rhombohedral EuLa (R3m, No. 160) by ML-DFT (r2SCAN) → E_form 0.01 eV per atom
F-43m AlSb(110) on F-43m GaAs(110) by ML-r²SCAN+rVV10 with HSE06 band edges → valence-band offset (film minus the substrate) -0.03 eV
triclinic ordered Mo₀.₄W₀.₆O₃ (P1̄, No. 2) by ML-hybrid DFT (HSE06) (remark: without LO-TO splitting) → maximum zone-center phonon frequency (no LO-TO splitting) 1109 cm-1
Si3Ge3N8 (Ia-3d) by ML-r²SCAN+rVV10 → E_form -0.65 eV per atom
monoclinic HgP (C2/m, No. 12) by ML-DFT (r2SCAN) → average linear thermal expansivity at T = 300 K 15.0 ×10⁻⁶ K⁻¹
trigonal Cr₂In₆WO₁₅ (P3̄c1, No. 165) by ML-hybrid DFT (HSE06) → predicted energy gap 3.06 eV
amorphous Al0.7Mg0.3O1.35 on GaN by ML-r²SCAN with hybrid band edges (remark: a learned potential made the glass; this method failed a lab check) → conduction-band offset (insulator minus the semiconductor) 2.18 eV
cubic LiMgAlP₂(110) slab (F4̄3m, No. 216), from the bulk band edges by ML-r²SCAN+rVV10 → valence band maximum below the vacuum level 5.16 eV